Predictions of a model fitted to DFT for known or invented materials (not simulated directly)

compound, method, remark, predicted Tauc gap [eV]
amorphous Fe41Si26Bi21Mg12 oxide, ML-r2SCAN with HSE06's shift, a learned potential made the glass; this method failed a lab check, 4.01
silicon zinc magnesium oxynitride glass (Si₀.₄₄Zn₀.₃₁Mg₀.₂₅O₀.₉₉₄N₀.₂₉₇), ML-r2SCAN with HSE06's shift, a learned potential made the glass; this method failed a lab check, 4.03
Hf₀.₅₈Te₀.₄₂Ox glass, ML-r2SCAN with HSE06's shift, a learned potential made the glass; this method failed a lab check, 3.96
Ti₀.₄₆Ge₀.₃₅Al₀.₁₉O₁.₉ glass, ML-r2SCAN with HSE06's shift, a learned potential made the glass; this method failed a lab check, 4.34
amorphous Ge8Sb14Te78, ML-r2SCAN with HSE06's shift, a learned potential made the glass; this method failed a lab check, 0.52
Ta₀.₆₆Ge₀.₃₄O₂.₃₃ glass, ML-r2SCAN with HSE06's shift, a learned potential made the glass; this method failed a lab check, 4.90
amorphous Sr88Ta12 oxide, ML-r2SCAN with HSE06's shift, a learned potential made the glass; this method failed a lab check, 4.19
Al₀.₅₇Y₀.₂₇Hf₀.₁₆O₁.₅₈ glass, ML-r2SCAN with HSE06's shift, a learned potential made the glass; this method failed a lab check, 5.83
"Te-Se-As glass (41 at.% Se and 2 at.% As, balance Te)", ML-r2SCAN with HSE06's shift, a learned potential made the glass; this method failed a lab check, 0.64
amorphous Si93B7 oxynitride with 18% N, ML-r2SCAN with HSE06's shift, a learned potential made the glass; this method failed a lab check, 5.90
amorphous Cu61Hf17Bi16Si6 oxide, ML-r2SCAN with HSE06's shift, a learned potential made the glass; this method failed a lab check, 3.57
Te₀.₅₈Fe₀.₂Sn₀.₁₅Se₀.₀₇ glass, ML-r2SCAN with HSE06's shift, a learned potential made the glass; this method failed a lab check, 0.68
Se₀.₄₃Ge₀.₃₅Si₀.₂₂ glass, ML-r2SCAN with HSE06's shift, a learned potential made the glass; this method failed a lab check, 1.03
Sr₀.₇₃Ge₀.₁₆Se₀.₁₁ glass, ML-r2SCAN with HSE06's shift, a learned potential made the glass; this method failed a lab check, 1.73
Sn₀.₃₈Ge₀.₃₆W₀.₂₃Al₀.₀₃O₂.₂₁ glass, ML-r2SCAN with HSE06's shift, a learned potential made the glass; this method failed a lab check, 3.90
amorphous Ni36Y36Si28 oxide, ML-r2SCAN with HSE06's shift, a learned potential made the glass; this method failed a lab check, 4.85
S₀.₃₆Se₀.₃₃Al₀.₁₉Sb₀.₁₂ glass, ML-r2SCAN with HSE06's shift, a learned potential made the glass; this method failed a lab check, 1.75
Te₀.₈Ga₀.₀₈Ge₀.₀₇Si₀.₀₅ glass, ML-r2SCAN with HSE06's shift, a learned potential made the glass; this method failed a lab check, 0.65
amorphous Ta67Zr18Ti15 oxide, ML-r2SCAN with HSE06's shift, a learned potential made the glass; this method failed a lab check, 4.48
amorphous Sb35B14Se51, ML-r2SCAN with HSE06's shift, a learned potential made the glass; this method failed a lab check, 1.20
La₀.₅₈Al₀.₂₅Hf₀.₁₇O₁.₅₉ glass, ML-r2SCAN with HSE06's shift, a learned potential made the glass; this method failed a lab check, 5.43
Te₀.₃₇Ge₀.₃₄Sb₀.₂₉ glass, ML-r2SCAN with HSE06's shift, a learned potential made the glass; this method failed a lab check, 0.31
amorphous Ge19S70Te11, ML-r2SCAN with HSE06's shift, a learned potential made the glass; this method failed a lab check, 1.80
Al₀.₅₇La₀.₄₃Ox glass, ML-r2SCAN with HSE06's shift, a learned potential made the glass; this method failed a lab check, 5.78
P₀.₇₉Zn₀.₁₁Si₀.₁O₂.₂₉ glass, ML-r2SCAN with HSE06's shift, a learned potential made the glass; this method failed a lab check, 6.86
Sb₀.₄₉Te₀.₄₂Si₀.₀₉ glass, ML-r2SCAN with HSE06's shift, a learned potential made the glass; this method failed a lab check, 0.51
amorphous Mg88Sc12 oxide, ML-r2SCAN with HSE06's shift, a learned potential made the glass; this method failed a lab check, 4.59
Si₀.₄₇B₀.₃₂Ti₀.₂₁O₁.₈₄ glass, ML-r2SCAN with HSE06's shift, a learned potential made the glass; this method failed a lab check, 4.91
"Se-S-Ge glass (22 at.% S and 19 at.% Ge, balance Se)", ML-r2SCAN with HSE06's shift, a learned potential made the glass; this method failed a lab check, 1.90
Se₀.₃₈Te₀.₃₅Ge₀.₂₇ glass, ML-r2SCAN with HSE06's shift, a learned potential made the glass; this method failed a lab check, 0.97
silicon zirconium boron oxynitride glass (Si₀.₇Zr₀.₁₇B₀.₁₃O₀.₄₆₂N₀.₉₈₂), ML-r2SCAN with HSE06's shift, a learned potential made the glass; this method failed a lab check, 3.59
amorphous La81Mo19 oxide, ML-r2SCAN with HSE06's shift, a learned potential made the glass; this method failed a lab check, 4.03